# Approximate values from a learned model for materials that may not exist

InGaSb (In content 50%)/Al0.4375Ga0.5625As0.0625Sb0.9375 interface grown on InAs0.5625P0.4375(001)
functional: ML-HSE06 + spin-orbit coupling
remark: this method failed a lab check
electron barrier from the first layer into the second: 0.39 eV

(015) Au4Ni4La3 surface (Immm, orthorhombic)
functional: ML-DFT-r2SCAN
work function: 3.43 eV

AgGeSbSe3 (P21/c), neutral Ge vacancy, Ge-rich
functional: ML-r2SCAN+rVV10
formation energy: 1.13 eV

Zr3Ga in contact with a-ZrO2
functional: ML-DFT-r2SCAN
remark: a learned potential made the glass
unrelaxed work of separation: 3.79 J/m²

Al27.3Si8.7Ti1.9O62.1 glass
functional: an ML model of a learned potential
density: 2.76 g/cm³

crystalline CuTa in contact with a-HfO2, with 2 interfacial O atoms per nm²
functional: ML-DFT-r2SCAN
remark: a learned potential made the glass
unrelaxed work of separation: 3.43 J/m²

CdSeO4·H2O (P2_1/c, monoclinic)
functional: ML-DFT-r2SCAN
remark: without LO-TO splitting
highest zone-center phonon: 3358 cm⁻¹

film of I4/mcm CuAl2(110) on Fd-3m MgSc2S4(100)
functional: ML-r2SCAN+rVV10
remark: this method failed a lab check
work of separation: 1.04 J/m²

film of Fm-3m BaS(100) on Pnma NdBO3(100)
functional: ML-r2SCAN+rVV10
remark: this method failed a lab check
work of separation: 0.78 J/m²

Sn4BiSe5 (I4, tetragonal)
functional: ML-r2SCAN+rVV10
predicted band gap: 0.00 eV

film of P4_12_12 MgAs4(100) on P4_2/mnm SnO2(100)
functional: ML-r2SCAN+rVV10
remark: this method failed a lab check
work of separation: 0.86 J/m²

In0.3125Ga0.6875As0.5P0.5/GaAs0.75P0.25 on GaAs(001)
functional: ML-HSE06 + spin-orbit coupling
remark: this method failed a lab check
electron barrier from the first layer into the second: 0.14 eV